According to ML-r²SCAN+U, Cs2Nb9Cu6B3O28 (P1) has an energy offset ΔE to the next same-spin valence band of 0.018 eV. At the ML-r²SCAN+U level, FeNbVO6 (P42nm) shows an energy offset ΔE to the next same-spin valence band of 0.000 eV. According to ML-r²SCAN+rVV10, C9B11Cu2N15 (P-1) has an energy offset ΔE to the next same-spin valence band of 0.033 eV. According to ML-DFT-r2SCAN, Na9GdGe4S12 (C2) has an energy offset ΔE to the next same-spin valence band of 0.052 eV. According to ML-r²SCAN+U, SrFe4(PO4)4 (P1) has an energy offset ΔE to the next same-spin valence band of 0.330 eV. According to ML-DFT-r2SCAN, Sr8Cr7O28(SO4) (P1) has an energy offset ΔE to the next same-spin valence band of 0.013 eV. According to ML-r²SCAN+U, CoZrO4 (P2/c) has an energy offset ΔE to the next same-spin valence band of 0.032 eV. At the ML-r²SCAN+U level, PdCo(PO4)F (P-1) shows an energy offset ΔE to the next same-spin valence band of 0.033 eV. According to ML-r²SCAN+rVV10, RbOsOCl4 (C2/m) has an energy offset ΔE to the next same-spin valence band of 0.051 eV. At the ML-DFT-r2SCAN level, BiFeCrO6 (P42nm) shows an energy offset ΔE to the next same-spin valence band of 0.000 eV. At the ML-r²SCAN+U level, LiCuSn2O6 (Cm) shows an energy offset ΔE to the next same-spin valence band of 0.051 eV. According to ML-DFT-r2SCAN, Sr3LaV3O12 (Cm) has an energy offset ΔE to the next same-spin valence band of 0.017 eV. At the ML-r²SCAN+U level, Fe(MoO4)2 (P1) shows an energy offset ΔE to the next same-spin valence band of 0.112 eV. According to ML-r²SCAN+U, SnMnCu2O6 (R3) has an energy offset ΔE to the next same-spin valence band of 0.047 eV. According to ML-DFT-r2SCAN, CaV2Se4 (P2/m) has an energy offset ΔE to the next same-spin valence band of 0.072 eV. At the ML-r²SCAN+U level, NbPbMoO6 (C2/c) shows an energy offset ΔE to the next same-spin valence band of 0.036 eV. At the ML-DFT-r2SCAN level, InCu2O2(NbO4) (Pnma) shows an energy offset ΔE to the next same-spin valence band of 0.001 eV. According to ML-r²SCAN+rVV10, RbAgUS3 (P21/m) has an energy offset ΔE to the next same-spin valence band of 0.029 eV. According to ML-r²SCAN+rVV10, Rb4ZrZn2Cr2S10 (P-1) has an energy offset ΔE to the next same-spin valence band of 0.025 eV. At the ML-DFT-r2SCAN level, Zn2U2O7 (Fd-3m) shows an energy offset ΔE to the next same-spin valence band of 0.001 eV. At the ML-r²SCAN+rVV10 level, Fr2MnCrS4 (Fddd) shows an energy offset ΔE to the next same-spin valence band of 0.006 eV. According to ML-r²SCAN+U, NiGaF5 (P21212) has an energy offset ΔE to the next same-spin valence band of 0.000 eV. According to ML-r²SCAN+U+rVV10, RbAgFe2I8 (P-3) has an energy offset ΔE to the next same-spin valence band of 0.003 eV. At the ML-r²SCAN+U level, Sr2GeMoO6 (C2/m) shows an energy offset ΔE to the next same-spin valence band of 0.026 eV.